Estimates for ideal, clean interfaces

PtSi(210)–Hf(0001) interface; estimated r2SCAN+rVV10 (remark: this method has passed no lab check, and failed one on pairs that react); work of interfacial separation per unit area 4.13 J/m^2
rhombohedral RbLuSe₂(10-14)/rhombohedral KLaTe₂(0001) interface; estimated r2SCAN+rVV10; interface separation energy 0.34 J/m^2